formula & symmetry & case & theory & remark & result \\
\hline
KLi$_2$Sr$_2$GaAs$_2$Se$_2$ & #14 & neutral point defect V$_\text{Se}$, Se-rich & ML-r²SCAN+rVV10 & - & E$_{form}$ 5.17 eV \\
MgAu2F8 & P21/c & Cr on Mg's site & ML-DD-RSH-CAM & further charges may be stable & ε(0/−1) − E$_v$ 6.22 eV \\
Rb$_2$Ga$_4$O$_7$ & #162 & point defect V$_\text{O}$ & ML-r²SCAN with HSE06 band edges & further charges may be stable & ε(+1/0) − E$_v$ 3.15 eV \\
SrNb$_2$CN$_2$ & #166 & - & ML-r2SCAN meta-GGA & - & predicted energy band gap 0.00 eV \\